Surrogate-model predictions

| Compound | Method | Remark | Interfacial work of separation [J/m^2] |
|---|---|---|---|
| rhombohedral Y6WO12(11-20) with a hexagonal YB2(10-10) overlayer | surrogate r²SCAN+rVV10 | this method failed a lab check: work of separation | 2.02 |
| α-B6O(01-12) with a C15 NdPt2(110) overlayer | surrogate r²SCAN+rVV10 | this method failed a lab check: work of separation | 2.95 |
| hexagonal GaN(10-10) with a tetragonal SrO2(001) overlayer | surrogate r²SCAN+rVV10 | - | 0.74 |
| tetragonal Hf3Ge(100) with a cubic RuAl(100) overlayer | surrogate r²SCAN+rVV10 | - | 5.9 |
| R-3m Y2C(10-14) on I4/mmm In(110) | surrogate r²SCAN+rVV10 | - | 1.83 |
| Pmmn RuB2(001) on Fm-3m Pt(100) | surrogate r²SCAN+rVV10 | - | 4.73 |
| Sr(111) deposited on Mo-ended Mo3Si(001) | surrogate r²SCAN+rVV10 | this method has passed no lab check, and failed one on pairs that react | 1.93 |
| Y(0001) deposited on Ta-ended tungsten carbide-structured TaN(0001) | surrogate r²SCAN+rVV10 | this method has passed no lab check, and failed one on pairs that react | 3.53 |
| P42/n Hf3Ge(100) on Pnma SrRuO3(010) | surrogate r²SCAN+rVV10 | - | 5.28 |
| tetragonal ZnSnAs2(110) with a tetragonal AgInS2(110) overlayer | surrogate r²SCAN+rVV10 | - | 1.3 |
| rock-salt KI(110) with a rhombohedral Sb2TeSe2(0001) overlayer | surrogate r²SCAN+rVV10 | - | 0.22 |
| orthorhombic SrSn(111) with a hexagonal Ni3N(0001) overlayer | surrogate r²SCAN+rVV10 | - | 2.34 |